Machine-learning estimates, not calculations

ML-estimated HSE06 gives the 1NN complex of a single P atom replacing O with Sn at a site normally held by Mg in MgO (Fm-3m) a neutral-state association energy of 3.11 eV.

estimated HSE06 predicts that Fe occupying one Al site paired with Si on the O sublattice at nearest-neighbour distance in theta-Al2O3 has a pair binding energy (Fe_Al(0) + Si_O(0) → Fe_Al–Si_O(0)) of 1.25 eV.

ML-HSE06 predicts that the Be_Ga-In_Ga complex in zinc-blende GaAs (F-43m) has a binding energy (positive if they attract) (Fermi level at the valence band's top) of 0.02 eV.

surrogate HSE06 gives the 1NN complex of Sb substituting for C with an extra Ni atom between lattice sites in diamond (C) a binding energy (positive if they attract) (between neutral defects) of 2.74 eV.

surrogate HSE06 predicts that Ge on La's site next to I on O's site in A-type La2O3 has a neutral-state association energy of 3.38 eV.

ML-HSE06 predicts that the Re-on-Si substitution directly beside the Na_i defect in α-quartz SiO2 (P3221) has a binding energy associated with Re_Si(-1) + Na_i(+1) → Re_Si–Na_i(0) of 1.8 eV.

ML-HSE06 gives the P_Hf-O_i complex in monoclinic HfO2 a binding energy (positive if they attract) (between neutral defects) of 2.27 eV.

estimated HSE06 predicts that a complex of a single Ge atom replacing Cd and the Cl-on-Te substitution at nearest-neighbour separation in cubic CdTe has a reaction energy gain for Cl_Te(+1) + Ge_Cd(0) → Cl_Te–Ge_Cd(+1) of 0.67 eV.

ML-predicted HSE06 gives As on Zr's site next to Y on Zr's site in HfZrO4 (Pc) (an ordered alloy) a neutral-state association energy of 3.54 eV.

ML-predicted HSE06 gives the Cd_Ga-F_i complex in zinc-blende GaP (F-43m) a Fermi-level-dependent binding energy at the conduction band's bottom of -0.26 eV.

ML-HSE06 predicts that a Fe atom occupying a Ga site paired with an extra, interstitial C atom in wurtzite GaN has a binding energy (positive if they attract) (Fe_Ga(0) + C_i(0) → Fe_Ga–C_i(0)) of 0.96 eV.

ML-HSE06 predicts that a nearest-neighbor pair of a H atom at an interstitial site and In on the Si site in zinc-blende SiGe (F-43m) (an ordered alloy) has a binding energy (positive if they attract) (between neutral defects) of 1.46 eV.

ML-HSE06 predicts that a complex of Co at an interstitial site and one N atom in place of a host Si atom at nearest-neighbour separation in Si-I has a binding energy of the pair in charge state 0 of 1.57 eV.

ML-estimated HSE06 gives a complex of substitutional silicon on the zinc sublattice and an extra, interstitial chromium atom in crystalline InGaZnO4, with Ga and Zn ordered in rows a fixed-charge binding energy (q = +3) of -0.59 eV.

ML-estimated HSE06 predicts that an extra F atom between lattice sites as a nearest neighbour of the Be_C substitutional defect in 4H-SiC has a binding energy (positive if they attract) (Be_C(-1) + F_i(+1) → Be_C–F_i(0)) of 3.02 eV.

estimated HSE06 predicts that Mn substituting for Zr directly beside the La-on-Zr substitution in monoclinic ZrO2 has a binding energy (positive if they attract) (La_Zr(0) + Mn_Zr(+1) → La_Zr–Mn_Zr(+1)) of 0.69 eV.